Learned estimates of DFT results for possibly hypothetical materials

When F vacancy (V_{F}) diffusion in barium fluorapatite (Ba5(PO4)3F) (ion charge: -1, path: the easiest) is calculated with ML-HSE06 on a learned potential's paths, the migration barrier is 0.45 eV.

We ran ML-r²SCAN on a learned potential's paths on Y vacancy (V_{Y}) diffusion in Y3Hf3ScO12 (space group I222, orthorhombic) (ion charge: 3, path: the easiest) and found that its migration barrier is 2.71 eV.

When migration of the Cd interstitial in CdGaSbS (space group R3m, rhombohedral) (ion charge: 2, path: the easiest) is calculated with ML-r²SCAN+rVV10 on a learned potential's paths, the migration barrier is 0.29 eV.

We ran ML-r²SCAN+rVV10 on a learned potential's paths on Gd vacancy (V_{Gd}) diffusion in α-Gd2S3 (ion charge: 2, path: the easiest) and found that its migration barrier is 1.58 eV.

When Ag vacancy (V_{Ag}) diffusion in Ca3Mg15Zr3AlAg12 (space group Pmm2, orthorhombic) (path: the easiest) is calculated with ML-r²SCAN on a learned potential's paths, the migration barrier is 0.95 eV.

We ran ML-r²SCAN+rVV10 on a learned potential's paths on Zn vacancy (V_{Zn}) diffusion in ZnSe (space group F-43m, cubic) (ion charge: 2, path: the easiest) and found that its migration barrier is 1.21 eV.

When Ge vacancy (V_{Ge}) diffusion in Hf4Ge3Si (space group P21/m, monoclinic) (path: the easiest) is calculated with ML-r²SCAN on a learned potential's paths, the migration barrier is 0.82 eV.

When Ca vacancy (V_{Ca}) diffusion in Ca4Ta2O9 (space group P-3c1, trigonal) (ion charge: 2, path: the easiest) is calculated with ML-HSE06 on a learned potential's paths, the migration barrier is 0.92 eV.

We ran ML-r²SCAN on a learned potential's paths on O vacancy (V_{O}) diffusion in SnZr3O8 (space group P1, triclinic) (ion charge: -2, path: the easiest) and found that its migration barrier is 0.77 eV.

When La vacancy (V_{La}) diffusion in LaCrTeO6 (space group P-31c, trigonal) (ion charge: 3, path: the easiest) is calculated with ML-r²SCAN+U on a learned potential's paths, the migration barrier is 3.25 eV.

We ran ML-r²SCAN+U on a learned potential's paths on migration of the Ti interstitial in Fe20TiO32 (space group R32, rhombohedral) (ion charge: 2, path: the easiest) and found that its migration barrier is 1.82 eV.

We ran ML-r²SCAN on a learned potential's paths on migration of the K interstitial in K2LiBeVCdO6 (space group P21, monoclinic) (ion charge: 2, path: the easiest) and found that its migration barrier is 0.20 eV.

When Ni migration by the interstitial mechanism in MnNi7 (space group Fm-3m) (path: the easiest) is calculated with ML-r²SCAN on a learned potential's paths, the migration barrier is 0.24 eV.

We ran ML-HSE06 on a learned potential's paths on migration of the Sr interstitial in KSrCuBr4 (space group P21/m, monoclinic) (ion charge: 1, path: the easiest) and found that its migration barrier is 0.71 eV.

When migration of the S interstitial in Rb3PaS4 (space group Cmmm, orthorhombic) (ion charge: -2, path: the easiest) is calculated with ML-r²SCAN+rVV10 on a learned potential's paths, the migration barrier is 0.69 eV.

When migration of the Ba interstitial in Ba3Si2 (space group P4/mbm, tetragonal) (path: the easiest) is calculated with ML-r²SCAN on a learned potential's paths, the migration barrier is 0.12 eV.